Estimates, from a fitted model

# ML-estimated volume per atom [Å³ per atom]; ML-estimated Young's modulus [GPa]; ML-estimated formation enthalpy [eV/atom]; ML-estimated Debye temperature Θ_D [K]; ML-estimated melting temperature [kelvin]
Mg2As2Cd 22, 71, -0.56, 280, 1377
Ba3Zn5Al2O11 14.0, 119, -2.6, 380, 1810
H2PbC2Se2Cl2O2 18.0, 21.9, -0.65, 180, 546
PrH4Te2NO8 12.5, 47.5, -1.4, 270, 824
Co2P3H3PbS9 19.0, 36.5, -0.37, 240, 820
Pb5CuCa4Cl4O12 17.7, 57, -1.8, 240, 1202
BiLiP4O12 12.7, 86, -2.3, 420, 1075
BiMnPd2 17.4, 58, -0.38, 160, 1183
PbK6Br14 35, 12.9, -1.3, 120, 607
Pr4Ni10As21 17.8, 136, -0.58, 320, 1329
CsFeMnO4 16.6, 65, -1.9, 300, 1396
V0.7Ag0.3SeO4 (No. 14) 13.5, 63, -1.4, 320, 798
CdMgAsHO5 11.4, 107, -1.8, 410, 1260
Sr2ZnSn2S6O (P-421m) 25, 54, -1.4, 260, 1280
C8H8Br2CoN2O2 12.4, 18.1, -0.27, 240, 576
NaRbSO4 14.9, 46.6, -2.1, 340, 1034
Rb2SiSe3 33, 18.3, -1.2, 150, 907
Re3Tb9Te2O28 13.1, 142, -2.9, 360, 1729
IrPt6V2 14.5, 332, -0.28, 320, 1904
BaH4C6SeCs2F3 17.4, 17.7, -1.0, 170, 677
K2CdSb2O7 14.9, 96, -1.8, 360, 1485
Ga3Fe3ReP3H9O14 10.8, 84, -1.6, 410, 957
NiInO3 10.4, 178, -1.5, 450, 1556
Ti3Rh (Pm-3n) 15.7, 56, -0.50, 260, 1651
Ce4PdMg (F-43m) 30, 41.9, -0.33, 150, 871
S7Cr 23, 26.2, -0.30, 230, 567
TiEu3Sb5 (No. 193) 28, 72, -1.0, 200, 1439
F5Gd4I4 24, 42.7, -2.9, 180, 1229
SiHo4AlO8N 13.1, 188, -3.5, 450, 2288
LiBePO4 (lithium beryllium phosphate) (No. 14) 9.8, 132, -2.8, 710, 1418
CoMoC2N3F5 14.1, 38.2, -1.2, 280, 638
ZrClF 17.4, 79, -2.6, 320, 1170